Estimated by a model fitted to DFT

Nd(0001) (P63/mmc) grown on LaCd(111) (Pm-3m) / ML-r2SCAN+rVV10 / ideal work of separation 1.74 J/m²
Pnma Ru4Si3(001) on P4/mmm MnPd(110) / ML-r2SCAN+rVV10 / ideal work of separation 3.41 J/m²